Q: What does ML-DFT-r2SCAN give for TiSc2CaO6 in P2_1/c?
A: The electron effective mass is 4.2 m_e.

Q: What does ML-r²SCAN+rVV10 give for hydronium hydrogen sulfate in P2_12_12_1?
A: The mean lattice thermal conductivity with one isotope of each element at 300 K by the Boltzmann equation in r2SCAN is 1.84 W/(m K).

Q: What does ML-r²SCAN+U, with HSE06's ε∞ give for RaSr3Mn4O12 in R-3m?
A: The static dielectric constant is 57.8.

Task: estimate the ML-r²SCAN+rVV10 result for Sb-Se-Ga glass (24 at.% Se and 8 at.% Ga, balance Sb) (remark: a learned potential made the glass).
Answer: formation energy -0.05 eV/atom

Task: estimate the ML-DFT-r2SCAN result for NaSi2P3 in Imm2 (remark: without LO-TO splitting).
Answer: highest zone-center phonon 544 cm-1

Task: estimate the ML model of the study of adsorption in HSE06+D4 (starting from r²SCAN's structures) result for the (1 3 0) surface of PaNa3Se4 in Cmmm.
Answer: adsorption energy of CO by HSE06+D4 -0.57 eV

Q: What does ML-r²SCAN with HSE06 band edges give for niobium substituting for bismuth (Nb_Bi) in Bi6ZnO15P2 in C2 (in the growth that favours it most) (remark: further charges may be stable)?
A: The formation energy with Fermi level in mid gap is 1.30 eV.

Task: estimate the ML-r²SCAN with HSE06's shift result for lanthanum niobium zirconium bismuth oxide glass (La0.31Nb0.27Zr0.26Bi0.16O1.9) (remark: a learned potential made the glass; this method failed a lab check).
Answer: estimated Tauc gap 4.13 eV

Task: estimate the ML-DFT-r2SCAN result for TiGeO4 in F-43m.
Answer: hole mass 2.97 m_e

Task: estimate the ML-r²SCAN+rVV10 result for GdSiI in Pm.
Answer: formation energy -1.11 eV/atom

Task: estimate the ML-DFT-r2SCAN result for the (1 1 2) surface of Pr2Hg2La in P4/nmm.
Answer: work function 3.13 eV

Q: What does ML-DFT-HSE06 give for Se-Al-Ge-Ga glass (20 at.% Al, 16 at.% Ge and 10 at.% Ga, balance Se) (remark: a learned potential made the glass)?
A: The estimated gap without tail states is 2.49 eV.

Q: What does ML-DFT-r2SCAN give for the (0 1 0) surface of Sb5Br2Cl3O5 in Pcca?
A: The ionization potential is 7.00 eV.

Q: What does ML-DFT-r2SCAN give for a Zr3Nb/HfSiO4 gate stack (remark: a learned potential made the glass; this method failed a lab check)?
A: The effective work function is 3.95 eV.

Q: What does ML-DFT-r2SCAN give for InZnLa3S7 in P6_3?
A: The electron effective mass is 1.63 m_e.

Task: estimate the ML-r²SCAN with HSE06 band edges result for interstitial oxygen (O_i) in Re4Li5Na15O24 in C2/m (remark: further charges may be stable).
Answer: transition level above valence band (+1/0) 1.46 eV